Formula, Space group, Case, Method, Remark, Result
ordered Mo₀.₆W₀.₄Se₂, "R32, No. 155", "bromine at the selenium position (BrSe), in the growth that favours it most", ML-r²SCAN+rVV10 with HSE06 band edges, further charges may be stable, defect formation energy E^f for a mid-gap Fermi level 1.23 eV
LiCoMn₃O₈, "P2₁3, No. 198", niobium at the cobalt position (NbCo), "an ML model of the study of a defect (r²SCAN, against HSE06's band edges)", further charges may be stable, defect formation energy at mid-gap under the most favorable growth conditions 1.00 eV
Cs3La3US8, R-3m, interstitial H, "an ML model of the study of a defect (r²SCAN, against HSE06's band edges)", further charges may be stable, defect formation energy at mid-gap under the most favorable growth conditions 1.11 eV
Lu₃Ga₂CuF₁₆, "C2/c, No. 15", "native gallium interstitial (Gaᵢ), in the growth that favours it most", ML-r²SCAN+rVV10 with HSE06 band edges, further charges may be stable, defect formation energy E^f for a mid-gap Fermi level 4.42 eV
ScGa₃O₆, "P2₁/m, No. 11", "interstitial hydrogen (Hᵢ), in the growth that favours it most", ML-r²SCAN with HSE06 band edges, further charges may be stable, defect formation energy E^f for a mid-gap Fermi level 0.24 eV
ordered In₀.₄Al₀.₆As, "Imm2, No. 44", "arsenic vacancy (VAs), in the growth that favours it most", ML-r²SCAN with HSE06 band edges, further charges may be stable, defect formation energy E^f for a mid-gap Fermi level 2.27 eV
silicon dicarbodiimide (Si(CN₂)₂), "Pn3̄m, No. 224", interstitial hydrogen (Hᵢ), "an ML model of the study of a defect (r²SCAN, against HSE06's band edges, with one trapped carrier's self-interaction removed)", further charges may be stable, defect formation energy at mid-gap under the most favorable growth conditions 1.90 eV
InAsS₄, "I4̄, No. 82", "interstitial antimony (Sbᵢ), in the growth that favours it most", ML-r²SCAN+rVV10 with HSE06 band edges, further charges may be stable, defect formation energy E^f for a mid-gap Fermi level 1.84 eV
Al₇TlN₈, "Cm, No. 8", "native nitrogen interstitial (Nᵢ), in the growth that favours it most", ML-r²SCAN with HSE06 band edges, further charges may be stable, defect formation energy E^f for a mid-gap Fermi level 4.82 eV
Cu₂CdSnSe₂S₂, "C2, No. 5", interstitial hydrogen (Hᵢ), "an ML model of the study of a defect (r²SCAN, against HSE06's band edges)", further charges may be stable, defect formation energy at mid-gap under the most favorable growth conditions 1.29 eV
tellurium (Te), "P3₁21, No. 152", "substitutional phosphorus dopant (PTe), in the growth that favours it most", ML-r²SCAN+rVV10 with HSE06 band edges, further charges may be stable, defect formation energy E^f for a mid-gap Fermi level 0.46 eV
Zn₂GeF₁₂, "Pbcn, No. 60", "native fluorine interstitial (Fᵢ), in the growth that favours it most", ML-r²SCAN with HSE06 band edges, further charges may be stable, defect formation energy E^f for a mid-gap Fermi level 1.54 eV
Mg₄Ta₂O₉, "P3̄c1, No. 165", interstitial hydrogen (Hᵢ), "an ML model of the study of a defect (r²SCAN, against HSE06's band edges, with one trapped carrier's self-interaction removed)", further charges may be stable, defect formation energy at mid-gap under the most favorable growth conditions 0.91 eV
SmSn₂O₃Cl, "P4/nmm, No. 129", "tin vacancy (VSn), in the growth that favours it most", ML-r²SCAN with HSE06 band edges, further charges may be stable, defect formation energy E^f for a mid-gap Fermi level 1.16 eV
dolomite-type MgSn(BO₃)₂, -, "silicon at the boron position (SiB), in the growth that favours it most", ML-r²SCAN with HSE06 band edges, further charges may be stable, defect formation energy E^f for a mid-gap Fermi level 1.59 eV
ScIn₃Te₆, "P2₁/m, No. 11", "tellurium-on-indium antisite (TeIn), in the growth that favours it most", ML-r²SCAN+rVV10 with HSE06 band edges, further charges may be stable, defect formation energy E^f for a mid-gap Fermi level 0.90 eV
Ag2CdSnSeS3, Cm, Sr on Ag's site, "an ML model of the study of a defect (r²SCAN+rVV10, against HSE06's band edges)", further charges may be stable, defect formation energy at mid-gap under the most favorable growth conditions 1.15 eV
gallium monoselenide (GaSe), "P6̄m2, No. 187", "chlorine at the selenium position (ClSe), in the growth that favours it most", ML-r²SCAN+rVV10 with HSE06 band edges, further charges may be stable, defect formation energy E^f for a mid-gap Fermi level 1.20 eV
indium(II) sulfide (InS), "Pnnm, No. 58", gallium at the sulfur position (GaS), "an ML model of the study of a defect (r²SCAN, against HSE06's band edges)", further charges may be stable, defect formation energy at mid-gap under the most favorable growth conditions 1.64 eV
LiBeAs, "P4/nmm, No. 129", "gold at the arsenic position (AuAs), in the growth that favours it most", ML-r²SCAN with HSE06 band edges, further charges may be stable, defect formation energy E^f for a mid-gap Fermi level 1.82 eV
Cd2TeSe, P-4m2, "F on Se's site, in the growth that favours it most", ML-r²SCAN+rVV10 with HSE06 band edges, further charges may be stable, defect formation energy E^f for a mid-gap Fermi level 0.91 eV
Bi₂Te₂S, "R3̄m, No. 166", "tellurium-on-sulfur antisite (TeS), in the growth that favours it most", ML-r²SCAN+rVV10 with HSE06 band edges, further charges may be stable, defect formation energy E^f for a mid-gap Fermi level 0.13 eV
β-magnesium pyrovanadate, -, "indium at the magnesium position (In_{Mg}), in the growth that favours it most", ML-r²SCAN with HSE06 band edges, further charges may be stable, defect formation energy E^f for a mid-gap Fermi level -0.54 eV
Ca₂Hf₃O₈, "C2/m, No. 12", interstitial aluminum (Alᵢ), "an ML model of the study of a defect (r²SCAN, against HSE06's band edges)", further charges may be stable, defect formation energy at mid-gap under the most favorable growth conditions -1.67 eV